Estimates, from a fitted model

# ML-estimated formation enthalpy [eV per atom]; ML-estimated bulk modulus K [GPa]
Ag₂BeF₄ -2.14, 50
Ga₂Fe (Fddd) -0.17, 128
BaLi2O2 -2.39, 71
Lu₂W₄O₁₁ -2.62, 177
Pt₅Si -0.32, 255
KMoO₃ -2.12, 177
Sm₂Bi₂O₇ (Fd-3m) -2.42, 141
O₀.₉Se₀.₁ (P3₂21) -0.02, 8.7
KCsO -1.26, 24.6
Rb₃Bi₂I₆Br₃ (P-3m1) -1.07, 12.8
ordered In₀.₇₅Al₁.₂₅O₃ -2.85, 202
Ba₉Sr₂F₂₂ -4.19, 59
RePH₄O₄ -1.31, 23.7
WCr₂ 0.05, 245
NdH₄C₂N₅ -0.44, 44.1
K3Na6Tl3In2S9 -1.02, 23.9
LiGaBBr4Cl3 -1.20, 10.0
TiSiSn2 -0.32, 93
EuAl (Fd-3m) -0.41, 38.4
K₈SiTe₆ -1.06, 15.0
ZnH₆SO₇ -1.32, 36.8
Pr3C6N11 -0.64, 72
K6ScI3Cl6 -2.08, 15.9
GaN0.97As0.03 -0.70, 193
TbTeCl (Pnma) -2.03, 50.1
NdO₂ -3.24, 156
DyBi₂BrS₄ -1.05, 44.8
MnFeO₂ -1.73, 143
Co₂PBrO₄ -1.78, 67
Eu2Nb2O7 -3.25, 140
SrTe2O5 (P-1) -1.79, 36.9
Ir2I6 -0.22, 22.8